Machine-learning estimates, not calculations

The Sb_La-V_La pair in hexagonal La2O3 (P-3m1) was studied in estimated HSE06, where its stabilization energy of the pair in Sb_La(-2) + v_La(-3) → Sb_La–v_La(-5) equals -0.4 eV.